Calculated results with some random noise added

Formula & Space group & System & Functional & Remark & Result \\
\hline
ordered Hf0.5Zr0.5O2 & No. 7 & complex formed by a titanium dopant on a hafnium site and a strontium dopant on a hafnium site, an ordered alloy & approximate HSE06 & - & association energy ((Sr_Hf-Ti_Hf)^{-3} from Sr_Hf^{-2} + Ti_Hf^{-1}, positive means attraction) -0.04 eV \\
monoclinic HfO2 & No. 14 & complex formed by hydrogen in an interstitial position and a nitrogen dopant on an oxygen site & approximate HSE06 & the host may rearrange around N_O–H_i(+6); N_O–H_i(+6) may not be converged; the host may rearrange around N_O(+6); N_O(+6) may not be converged & association energy (Fermi level at the host's own trapped hole's level, positive means attraction) -1.02 eV \\
alpha-Al2O3 & R-3c & Zn on Al's site next to Zn on Al's site & approximate HSE06 & - & donor level (+1/0) above Ev 1.26 eV \\
diamond-cubic Ge & Fd-3m & C on Ge's site next to P on Ge's site & approximate HSE06 & - & association energy ((C_Ge-P_Ge)^{0} from C_Ge^{0} + P_Ge^{+1} + e⁻, positive means attraction) -0.16 eV \\
ZB InP & - & complex formed by hydrogen in an interstitial position and hydrogen in an interstitial position & approximate HSE06 & - & transition level (+2/0) above Ev 0.43 eV \\
LiTaO3 & R3c & Br migration by the interstitial mechanism, rhombohedral, charge -1 & approximate r2SCAN & In r2SCAN another form that isn't compact lies up to 0.5 eV below the one that the barrier counts from; The lowest form's or the saddle's largest moves, in the smaller cell and then in HSE06, add up to over 0.8 Å, so HSE06's value is less sure & migration barrier in all three dimensions 1.19 eV \\
wurtzite AlN & No. 186 & complex formed by a scandium dopant on an aluminum site and a germanium dopant on an aluminum site & approximate HSE06 & - & association energy ((Ge_Al-Sc_Al)^{-1} from Ge_Al^{-1} + Sc_Al^{0}, positive means attraction) 0.36 eV \\
beta-Ga2O3 & - & complex formed by a germanium dopant on a gallium site and a germanium dopant on a gallium site & approximate HSE06 & - & association energy ((Ge_Ga-Ge_Ga)^{+2} from Ge_Ga^{+1} + Ge_Ga^{+1}, positive means attraction) -0.49 eV \\
monoclinic ZrO2 & No. 14 & vacancy-mediated tin diffusion on the zirconium sublattice, charge state -4 & approximate HSE06 & - & energy barrier for migration along [0 0 1] 2.77 eV \\
wurtzite GaN & - & complex formed by a gallium vacancy defect and a magnesium dopant on a gallium site & approximate HSE06 & Mg_Ga–v_Ga can rearrange into a lower defect & association energy ((Mg_Ga-Vac_Ga)^{-1} from Mg_Ga^{-1} + Vac_Ga^{0}, positive means attraction) -0.21 eV \\
periclase (MgO) & - & complex formed by hydrogen in an interstitial position and an aluminum dopant on a magnesium site & approximate HSE06 & - & association energy ((Al_Mg-H_i)^{0} from Al_Mg^{+1} + H_i^{-1}, positive means attraction) 0.46 eV \\
β-Si3N4 & - & complex formed by a titanium dopant on a silicon site and antisite silicon on the nitrogen sublattice & approximate HSE06 & - & association energy ((Si_N-Ti_Si)^{+2} from Si_N^{+2} + Ti_Si^{0}, positive means attraction) 1.52 eV \\